Predictions of a model fitted to DFT.

Q: What does ML-DFT-r2SCAN give for ordered Hf0.5Zr0.5I4 [P2/c]?
A: The incompressibility is 8 GPa.

Task: estimate the ML-r2SCAN+rVV10 result for BeCrEr3S7 [P6_3].
Answer: m_h 1.0 mₑ

Q: What does ML-r2SCAN+U give for Sr4V5ZnO16 [R32]?
A: The elastic shear modulus is 54 GPa.

Task: estimate the ML-HSE06+SOC result for In0.875Ga0.125As/AlAs on InP(001) (remark: this method failed a lab check).
Answer: conduction band offset ΔE_c (positive if lower in In0.875Ga0.125As) 0.8 eV

Task: estimate the ML-DFT-r2SCAN result for the (110) surface of Na3Li2AgCl6 [C2/m].
Answer: meta-GGA (r2SCAN) adsorption energy for *F 0.9 eV

Task: estimate the ML-r2SCAN with hybrid band edges result for gallium nitride with an a-V0.7Y0.3O1.6N0.4 overlayer (remark: a learned potential made the glass; this method failed a lab check).
Answer: conduction band offset (CBO, V0.7Y0.3O1.6N0.4 minus GaN) 0.6 eV

Task: estimate the ML-DFT-r2SCAN result for a neutral B vacancy in Fe3B [Pnma] (B-rich).
Answer: formation enthalpy 1.6 eV

Q: What does ML-DFT-r2SCAN give for a Fe2O5SrY(001) slab [Pmma]?
A: The γ_surf is 1.1 J/m².

Q: What does ML-r2SCAN+rVV10 with HSE06 band edges give for CuPd(110)/lanthanum gallate (120)?
A: The n-type barrier height is 2.8 eV.

Task: estimate the ML-r2SCAN+rVV10 result for single-layer bismuth oxybromide/chromium(110).
Answer: unrelaxed work of adhesion 0.9 J/m²

Task: estimate the ML-HSE06+SOC result for the In0.5Ga0.5As/In0.25Ga0.75As heterojunction (substrate: Al0.5Ga0.5As(001)) (remark: this method failed a lab check).
Answer: conduction band offset ΔE_c (positive if lower in In0.5Ga0.5As) 0.1 eV

Q: What does ML-DFT-HSE06 give for CsLu2InS4 [P-1]?
A: The predicted band gap is 2.1 eV.